A fitted model's guesses for real and hypothetical materials (not simulated directly).

formula; method; remark; average coordination number
amorphous Sn16Te84; ML-r2SCAN+rVV10; a learned potential made the glass; 3
amorphous Ge3Sb47Te13S37 (at.%); ML-r2SCAN+rVV10; a learned potential made the glass; 3
amorphous H53C47 (1.997 g/cm3); ML-r2SCAN+rVV10; "a learned potential made the glass; the potential biases the coordination"; 4
amorphous Co53Fe35B12 (at.%); ML-r2SCAN; a learned potential made the glass; 12